* TiAl(101) on Na2O(110) (antifluorite structure): ML-r²SCAN+rVV10 (remark: this method failed a lab check) work of separation 1.68 J/m²